A fitted model's guesses for possibly hypothetical materials:

1. Y6CoSi2Sb12 (space group C2/m): ML-r²SCAN Poisson coefficient 0.264